ML-DFT (r2SCAN) predicts that Y₃Ti₉Al₃Au₁₄ (Immm) has a states at Fermi level of 0.554 per eV per atom.